Machine-learning estimates, not calculations

compound; functional; remark; work of separation W_sep [J/m2]
RbO (001) (Immm)/Ge (100) (Fd-3m); estimated r2SCAN+rVV10; -; 0.44
Nb2GaC (0001) (P63/mmc)/Cd (0001) (P63/mmc); estimated r2SCAN+rVV10; -; 2.84
Pt(111) on Ta3N5(011) (pseudobrookite structure); estimated r2SCAN+rVV10; this method failed its lab check; 1.88
Im-3m Nb(100) on I-42d CuAlSe2(110); estimated r2SCAN+rVV10; this method failed a lab check: work of separation; 2.67
BiVO4 (110) (C2/c)/GdNbO4 (110) (C2/c); estimated r2SCAN+rVV10; -; 1.41
Ti3Ge (101) (I-4)/WSe2 (0001) (P63/mmc); estimated r2SCAN+rVV10; this method failed a lab check: work of separation; 0.96
Al (110) (Fm-3m)/ZnAl2O4 (100) (Fd-3m); estimated r2SCAN+rVV10; this method failed a lab check: work of separation; 2.31
I41/amd Mo2N(001) on R-3m Bi(01-12); estimated r2SCAN+rVV10; -; 1.68
I4/mcm Ta2Ni(110) on P63/mmc La(0001); estimated r2SCAN+rVV10; -; 3.29
Al(111) on ZrO2(101) (tetragonal zirconia structure); estimated r2SCAN+rVV10; this method failed a lab check: a work of adhesion's change between two substrates; 1.02
LaMg (100) (Pm-3m)/Pt5Se4 (001) (P21/c); estimated r2SCAN+rVV10; -; 2.84
Cu (111) (Fm-3m)/BeS (111)B (F-43m); estimated r2SCAN+rVV10; this method failed a lab check: work of separation; 1.19